A fitted model's guesses for possibly hypothetical materials (not calculations)

Q: What does ML-DFT (r2SCAN) give for the (100) facet of monoclinic Hf2Cd2AgTePd in C2/m?
A: The WF is 4.3 eV.

Task: estimate the ML-DFT (r2SCAN) result for the (100) facet of tetragonal ordered Hf3In0.5Al0.5 in P4/mmm.
Answer: surface energy 1.9 J/m2